Rough figures, taken from calculations and perturbed at random.

This section concerns the Si/Si0.75Ge0.25(001) heterostructure with B replacing an interfacial Ge or Si atom (impurity sheet density 1.66×10¹⁴ cm⁻²) (remark: the alloy is an ordered stand-in), whose energy change on moving the impurity from bulk silicon to the interface in approximate DFT-HSE06 is -0.11 eV.
For interstitial Cu at the Si0.5Ge0.5/Si(001) interface (impurity sheet density 0.84×10¹⁴ cm⁻²) (remark: another sort of site lies lower; the alloy is an ordered stand-in), the energy change on moving the impurity from bulk silicon to the interface expected from approximate DFT-r2SCAN is -0.08 eV.
We report the approximate DFT-HSE06 energy change on moving the impurity from bulk germanium to the interface for sulfur occupying the germanium site at the interface of GaAs grown on (001)-oriented germanium (impurity sheet density 1.55×10¹⁴ cm⁻²) as about -0.7 eV.
With exchange and correlation described by approximate DFT-HSE06, the energy to transfer the dopant from the Si0.75Ge0.25 interior to the interface for interstitial O at the Si0.75Ge0.25/Si(001) interface (impurity sheet density 1.69×10¹⁴ cm⁻²) (remark: the alloy is an ordered stand-in; a nearly equal site gives another shift) is about 0.00 eV.
The approximate DFT-HSE06 result for the energy change on moving the impurity from bulk silicon to the interface of substitutional N on Ge or Si sites at the Si0.5Ge0.5/Si(001) interface (impurity sheet density 1.69×10¹⁴ cm⁻²) (remark: another sort of site lies lower; the alloy is an ordered stand-in) is -0.18 eV.
